Machine-learning estimates for possibly hypothetical materials.

ML-r2SCAN+rVV10 predicts that KTbS₂ (R-3m) (300 K) has a phonon frequency below which 90% of the heat is carried of 127 cm⁻¹.